Crystal; Space group; Functional; Width of the hyperbolic region [eV]
Y18Co9Cu7Ag2; I4/mmm; ML-r²SCAN; 0.000
Mg7In3Sn4Au3; P-62m; ML-r²SCAN; 0.000
MnGaFe2Ni7Pd; Pm; ML-r²SCAN; 0.000
AcSi3; R-3m; ML-r²SCAN; 0.000
La3IrGa5; Amm2; ML-r²SCAN; 0.000
Mg6InGa5; Immm; ML-r²SCAN; 0.000
Ti3C2N; C2/c; ML-r²SCAN; 0.000
SrMgIn4; Immm; ML-r²SCAN; 0.000
Ti8RhAu3; P4/mmm; ML-r²SCAN; 0.000
NiCuAl2; P4/mmm; ML-r²SCAN; 0.000
Nb2MoB2; P4/mbm; ML-r²SCAN; 0.000
ScAlP; Pnma; ML-r2SCAN+rVV10; 0.000
NbTa2V2Ge6; Cmmm; ML-r²SCAN; 0.000
Ga3Pt2Au4; C2/m; ML-r²SCAN; 0.000
AuPd3Ga9; C2/m; ML-r²SCAN; 0.000
Sr2Au4InGa3; P-4m2; ML-r²SCAN; 0.000
Sc2IrTe6; I4/m; ML-r2SCAN+rVV10; 0.014
Ca3PdO; Imma; ML-r2SCAN+rVV10; 0.000
ZnCuBi2; Cmcm; ML-r2SCAN+rVV10; 0.000
Y4V2CN2O2; P4/nmm; ML-r²SCAN; 0.099
ordered Zr0.5Ti0.5Zn; P4/mmm; ML-r²SCAN; 0.000
CaZr10Al3IrPb4; R-3m; ML-r²SCAN; 0.000
Ti2Pd8Sb; Immm; ML-r²SCAN; 0.000
LaCoIn5; P4/mmm; ML-r²SCAN; 0.000
Ca2Ir4MgSb3; P-4m2; ML-r²SCAN; 0.000
SrPtSn2Ga; I4mm; ML-r²SCAN; 0.000
Ag2Zn3Se8; C2/m; ML-r²SCAN; 0.001
In2Rh3BaSi4; P-4m2; ML-r²SCAN; 0.000
Sc2PtPd3Al2; P3m1; ML-r²SCAN; 0.000
Cu4Au3; I4/mmm; ML-r²SCAN; 0.000
PdAg2Zn3; Cmmm; ML-r²SCAN; 0.000
Ca2NiRu3Ge4; P-4m2; ML-r²SCAN; 0.000